{"compound": "tantalum disilicide (0001) [P6422] on a nickel(111) [Fm-3m] substrate, coincidence cell 2", "method": "ML-r2SCAN+rVV10", "contact potential [eV]": -0.77}
{"compound": "Ti2GaN(0001) [P63/mmc] on a tantalum nitride (100) [Fm-3m] substrate, coincidence cell 2", "method": "ML-r2SCAN+rVV10", "contact potential [eV]": 1.82}
{"compound": "tungsten(100) [Pm-3n] on a nickel monoaluminide (110) [Pm-3m] substrate", "method": "ML-r2SCAN+rVV10", "contact potential [eV]": 0.14}
{"compound": "titanium aluminide (110) [P4/mmm] on a protactinium nitride (100) [Fm-3m] substrate", "method": "ML-r2SCAN+rVV10", "contact potential [eV]": 1.45}